Estimated by a model fitted to DFT

Calculations on In on Hf's site next to La on Hf's site in monoclinic HfO2 in P21/c with ML-estimated HSE06 hybrid DFT (remark: shallow levels aren't counted) yield a donor level (+1/0) above E_v of 0.35 eV.
With ML-predicted HSE06 hybrid DFT, we obtain for the I_O–Co_i center in tetragonal TiSrO3 (remark: shallow levels aren't counted) a transition level (+4/+3) above E_v of 0.96 eV.
With ML-predicted HSE06 hybrid DFT, we obtain for the Re_Ga–Cu_i center in alpha-GaN (remark: shallow levels aren't counted) a transition level (+4/+3) above E_v of 0.14 eV.
With surrogate HSE06 hybrid DFT, we obtain for P on Si's site next to Pd on C's site in 4H-SiC in P63mc (remark: shallow levels aren't counted) a donor level (+1/0) above E_v of 1.4 eV.
With estimated HSE06 hybrid DFT, we obtain for the Al_Si–Re_Si center in alpha-quartz SiO2 in P3_221 (remark: shallow levels aren't counted) a double acceptor level (-1/-2) above E_v of 7.26 eV.
With ML-HSE06 hybrid DFT, we obtain for the Li_Al–Vac_O center in α-Al2O3 in R-3c (remark: shallow levels aren't counted) a double donor level (+2/+1) above E_v of 0.57 eV.
With ML-HSE06 hybrid DFT, we obtain for the Ge_Ga–Cu_i center in β-Ga2O3 (remark: shallow levels aren't counted) a transition level (+2/0) above E_v of 3.64 eV.
With surrogate HSE06 hybrid DFT, we obtain for the Nb_Ti–Se_O center in rutile TiO2 (remark: shallow levels aren't counted) a transition level (+3/+1) above E_v of 1.18 eV.
With estimated HSE06 hybrid DFT, we obtain for Pt on Si's site next to interstitial Fe in diamond cubic Si in Fd-3m (remark: shallow levels aren't counted) an acceptor level (0/-1) above E_v of 0.93 eV.
Calculations on the Na_Si–P_Si center in β-Si3N4 with ML-predicted HSE06 hybrid DFT (remark: shallow levels aren't counted) yield a transition level (-2/-4) above E_v of 5.34 eV.
With ML-HSE06 hybrid DFT, we obtain for As on N's site next to Zr on Al's site in wurtzite AlN in P63mc (remark: shallow levels aren't counted) a double donor level (+2/+1) above E_v of 0.74 eV.
Calculations on the S_C–Fe_i center in diamond (C) with ML-estimated HSE06 hybrid DFT (remark: shallow levels aren't counted) yield a double donor level (+2/+1) above E_v of 2 eV.
With surrogate HSE06 hybrid DFT, we obtain for the As_In–Hf_In center in zinc-blende InP in F-43m (remark: shallow levels aren't counted) a double donor level (+2/+1) above E_v of 0.49 eV.